Learned estimates of DFT results for materials that may not exist.

Calculations on P on Si's site in SiO2 (C2221) with ML-HSE06 (remark: further charges may be stable) yield a (+/0) CTL above the VBM of 5.85 eV. With ML-r²SCAN, we obtain for BaMnGe₂S₆ (C2/c, no. 15) an estimated energy band gap of 1.58 eV. Calculations on amorphous Ti₀.₅₁Te₀.₃Se₀.₁₉ with ML-r²SCAN+rVV10 (remark: a learned potential made the glass) yield a formation energy of -0.67 eV per atom. With ML-r²SCAN, we obtain for amorphous Zr67Ga15Si18 (remark: a learned potential made the glass) a mass density of 6.17 g cm⁻³. Calculations on Ir2P on 6H-SiC(000-1) with ML-r²SCAN with HSE06 band edges (remark: this method failed a lab check) yield an n-type SBH of 0.91 eV. Calculations on P-6m2 TaN(10-10) on Pm-3m CsPbCl3(110) with ML-r²SCAN+rVV10 (remark: this method failed a lab check) yield an ideal work of separation of 0.34 J/m². Calculations on Na₂YTmZr₂S₈ (P2/m, no. 10) (at 300 K) with ML-r²SCAN+rVV10 yield a κL (isotopically pure) of 2.69 W/m·K. With ML-r²SCAN+rVV10, we obtain for Pb(111) on TiO2(100) (rutile structure) (remark: this method failed a lab check) an ideal work of separation of 0.42 J/m². With ML-r²SCAN, without spin-orbit coupling, over all directions, we obtain for MgSc₂ZnTe₃S₂ (Pmmn, no. 59) an average electron effective mass of 0.69 m0. Calculations on Ni₁₂Pd₁₇ (I4̄3m, no. 217) with ML-r²SCAN yield a formation energy per atom of 0.04 eV per atom. With ML-r²SCAN+rVV10, we obtain for V(NH₃)₂Se₄ (P2₁, no. 4) a hole effective mass mh* of 3.9 m0. Calculations on Fe₂NiHfO₆ (C2/m, no. 12) with ML-r²SCAN+U yield an average electron effective mass of 8.2 m0. With ML-r²SCAN, we obtain for a dilute Ba solute in Mo (Im-3m) an E_sol relative to the pure solute element of 6.23 eV. With ML-r²SCAN+rVV10, we obtain for bilayer V2AgF12 (remark: this method failed a lab check) a W_sep of 0.259 J/m². With an ML model of the study of a defect (r²SCAN, against HSE06's band edges), we obtain for a H interstitial (Hᵢ) in Sr₂LaScO₅ (P2₁, no. 4) (remark: further charges may be stable) a ΔEf of the defect at midgap under optimal growth conditions for its formation of 0.63 eV. Calculations on NbRh3 on AlGaAs2(110) with ML-r²SCAN yield an interface energy of 0.59 J/m².